Values estimated by a neural network for materials that may not exist

Calculations on Pr3FeO6 (space group C2) (at 300 K) with ML-r²SCAN+U yield an isotopically pure lattice thermal conductivity of 6 W/(m K).
With ML-r2SCAN, we obtain for NaMoWIO9 (space group P1) (at 300 K) an isotopically pure lattice thermal conductivity of 1.8 W/(m K).
With ML-r²SCAN+U, we obtain for Cu2Hf2O5 (space group P-1) (at 300 K) an isotopically pure lattice thermal conductivity of 4 W/(m K).
With ML-r²SCAN+U, we obtain for CrMgO12P4 (space group C2/c, No. 15) (T/K = 300) an isotopically pure lattice thermal conductivity of 1.9 W/(m K).
Calculations on Mg8N6Zn (space group P63/mcm, No. 193) (T/K = 300) with ML-r2SCAN yield an isotopically pure lattice thermal conductivity of 7 W/(m K).
With ML-r²SCAN+rVV10, we obtain for AsBaLi (space group C2, No. 5) a mean lattice thermal conductivity with one isotope of each element at 300 K by the Boltzmann equation in r2SCAN of 2.1 W/(m K).
With ML-r²SCAN+U, we obtain for C7H14MnO12 (space group P-1, No. 2) (T/K = 300) an isotopically pure lattice thermal conductivity of 1.8 W/(m K).
Calculations on La6Na4S5Se10Tl2 (space group C2/c, No. 15) with ML-r2SCAN yield a mean lattice thermal conductivity with one isotope of each element at 300 K by the Boltzmann equation in r2SCAN of 0.8 W/(m K).
With ML-r2SCAN, we obtain for KN7P4 (space group Pnma, No. 62) (temperature: 300) a mean lattice thermal conductivity with one isotope of each element at 300 K by the Boltzmann equation in r2SCAN of 11 W/(m K).
Calculations on LuGaO3 (space group P63cm) (at 300 K) with ML-r2SCAN yield an isotopically pure lattice thermal conductivity of 15 W/(m K).
Calculations on BaO6Sb2 (space group P42/mnm, No. 136) (T/K = 300) with ML-r2SCAN yield an isotopically pure lattice thermal conductivity of 6 W/(m K).
With ML-r²SCAN+rVV10, we obtain for Br2I2Ta (space group Immm, No. 71) a mean lattice thermal conductivity with one isotope of each element at 300 K by the Boltzmann equation in r2SCAN of 1.8 W/(m K).
With ML-r2SCAN, we obtain for BiLaOS6SeTe2 (space group P-1, No. 2) (T/K = 300) an isotopically pure lattice thermal conductivity of 0.8 W/(m K).
Calculations on O6SSr3 (space group P21/c, No. 14) (T/K = 300) with ML-r2SCAN yield an isotopically pure lattice thermal conductivity of 1.6 W/(m K).
Calculations on BaCu2S2 (space group I41/a, No. 88) (T/K = 300) with ML-r²SCAN+rVV10 yield an isotopically pure lattice thermal conductivity of 1.1 W/(m K).
With ML-r2SCAN, we obtain for Si(SO3)2 (space group P21/c) (at 300 K) an isotopically pure lattice thermal conductivity of 13 W/(m K).